* LiCoAgSn3Te8 (R-3m, no. 166): ML-HSE06 estimated band gap Eg 0.0 eV
* Mn3Ti3Sn2O16 (Cm, no. 8): ML-HSE06 estimated band gap Eg 3.3 eV
* K3AlTe3 (P21/c, no. 14): ML-GW (G₀W₀@r2SCAN) estimated band gap Eg 4.0 eV
* LiLa2YSi2O8F2 (P-1): ML-HSE06 estimated band gap Eg 6.9 eV
* Cs2SnGe (I-4c2): ML-HSE06 estimated band gap Eg 1.4 eV
* Ba2NiHfO6 (Fm-3m, no. 225): ML-HSE06 estimated band gap Eg 2.1 eV
* ZnScPZrN4 (P3m1, no. 156): ML-HSE06 estimated band gap Eg 1.5 eV
* Ca2Mn2GaReAg2O11 (Imm2, no. 44): ML-HSE06 estimated band gap Eg 1.4 eV
* In3Ga2Ni15As5 (Pbcm, no. 57): ML-HSE06 estimated band gap Eg 0.0 eV
* K8Ba4Y4Se11SCl3Br (Pm, no. 6): ML-HSE06 estimated band gap Eg 2.9 eV
* MgFeCuAs2 (P3m1, no. 156): ML-HSE06 estimated band gap Eg 0.0 eV
* YAs3O9 (Pm): ML-HSE06 estimated band gap Eg 5.0 eV
* K2CaHBr5 (Cmc21, no. 36): ML-HSE06 estimated band gap Eg 5.4 eV
* MgMo2O4 (P1, no. 1): ML-HSE06 estimated band gap Eg 2.3 eV
* ZrSr2F7 (Fddd, no. 70): ML-HSE06 estimated band gap Eg 2.1 eV
* SiHBr (P21/m, no. 11): ML-GW (G₀W₀@r2SCAN) estimated band gap Eg 4.3 eV